Surrogate-model predictions for possibly hypothetical materials (not calculations):

ML-r²SCAN run on Ba₅Rh₇Sn₂Zn₆ (R3̄m) finished: E_coh with spin-orbit coupling = 3.55 eV atom⁻¹
ML-r2SCAN+rVV10 run on TlAsH2Br8 (P-1) finished: E_coh with spin-orbit coupling = 2.12 eV atom⁻¹
ML-r²SCAN run on PdScSi₂ (P4/mmm) finished: E_coh with spin-orbit coupling = 5.02 eV atom⁻¹
ML-r2SCAN+rVV10 run on Al3Ga2Bi10Se10I20Br5 (P-1) finished: E_coh with spin-orbit coupling = 2.45 eV atom⁻¹
ML-r²SCAN run on Co₆Mo₉Ti₄Zn₃ (I4/mmm) finished: E_coh with spin-orbit coupling = 4.71 eV atom⁻¹
ML-r²SCAN run on MnPd₃Sn₂ (P4/mmm) finished: E_coh with spin-orbit coupling = 4.05 eV atom⁻¹
ML-r²SCAN run on Rh7Zn3B2 (Cmmm) finished: E_coh with spin-orbit coupling = 4.80 eV atom⁻¹
ML-r2SCAN+rVV10 run on Au₂Pd₅Sn (I4/mmm) finished: E_coh with spin-orbit coupling = 4.37 eV atom⁻¹
ML-r²SCAN run on K₂O₁₂PtTe₃ (R3̄m) finished: E_coh with spin-orbit coupling = 3.79 eV atom⁻¹
ML-r²SCAN run on Ag₂Au₃InRhTi₂ (P3) finished: E_coh with spin-orbit coupling = 4.08 eV atom⁻¹
ML-r²SCAN run on InRhSn₂ (P4/mmm) finished: E_coh with spin-orbit coupling = 3.53 eV atom⁻¹
ML-r²SCAN run on Al₅Fe₄Mn (F4̄3m) finished: E_coh with spin-orbit coupling = 4.18 eV atom⁻¹
ML-r²SCAN run on Nb₅Ni₂Pt₂Ta₂ (C2) finished: E_coh with spin-orbit coupling = 6.42 eV atom⁻¹
ML-r²SCAN run on Zr3TiC4 (Pm-3m) finished: E_coh with spin-orbit coupling = 7.41 eV atom⁻¹
ML-r2SCAN+rVV10 run on Au₃La₈Pd₄Sb₁₂ (R3m) finished: E_coh with spin-orbit coupling = 4.63 eV atom⁻¹
ML-r²SCAN run on AgGe₂In₈ (C2/m) finished: E_coh with spin-orbit coupling = 2.51 eV atom⁻¹
ML-r2SCAN+rVV10 run on As₂La₆S₃Te (C2/m) finished: E_coh with spin-orbit coupling = 5.70 eV atom⁻¹
ML-r2SCAN+rVV10 run on CrTe₉Zr₃ (Pmmn) finished: E_coh with spin-orbit coupling = 3.98 eV atom⁻¹
ML-r²SCAN run on CaGe₂Mg₂ (I4/mmm) finished: E_coh with spin-orbit coupling = 3.11 eV atom⁻¹
ML-r²SCAN run on Ga₃Pt₄V₂ (C2/m) finished: E_coh with spin-orbit coupling = 4.83 eV atom⁻¹
ML-r2SCAN+rVV10 run on Cd₄Cl₄S₄Si (F4̄3m) finished: E_coh with spin-orbit coupling = 3.06 eV atom⁻¹
ML-r²SCAN run on Ta3N4Mo (P4/mmm) finished: E_coh with spin-orbit coupling = 6.96 eV atom⁻¹
ML-r²SCAN run on AgPt₄ (I4/mmm) finished: E_coh with spin-orbit coupling = 4.67 eV atom⁻¹
ML-r²SCAN run on NaO₆TaW (P3̄1c) finished: E_coh with spin-orbit coupling = 6.34 eV atom⁻¹
ML-r²SCAN run on GeLiRuTa (F4̄3m) finished: E_coh with spin-orbit coupling = 5.27 eV atom⁻¹
ML-r²SCAN run on Ag₃La₂₀Rh₈Ru (I4/mcm) finished: E_coh with spin-orbit coupling = 4.69 eV atom⁻¹
ML-r2SCAN+rVV10 run on La₄MgTe₅ (I4/m) finished: E_coh with spin-orbit coupling = 4.58 eV atom⁻¹
ML-r2SCAN+rVV10 run on In₂Se₄Y (R3̄m) finished: E_coh with spin-orbit coupling = 3.86 eV atom⁻¹
ML-r²SCAN run on IrPt₄Rh₇ (P3̄m1) finished: E_coh with spin-orbit coupling = 5.32 eV atom⁻¹
ML-r²SCAN run on Ge₃PbSr₂Zn₄ (P4̄m2) finished: E_coh with spin-orbit coupling = 2.66 eV atom⁻¹
ML-r²SCAN run on Cu₄GaIn (F4̄3m) finished: E_coh with spin-orbit coupling = 3.44 eV atom⁻¹
ML-r²SCAN run on Ag2Ti13 (P-1) finished: E_coh with spin-orbit coupling = 4.41 eV atom⁻¹